Rough figures, taken from calculations and perturbed at random

We ran approximate HSE06 on the 1NN complex of a vacancy left by a missing O atom with Y occupying one Hf site in monoclinic HfO2 and found that its complex binding energy, Y_Hf(-1) + v_O(+2) → Y_Hf–v_O(+1) is 0.54 eV.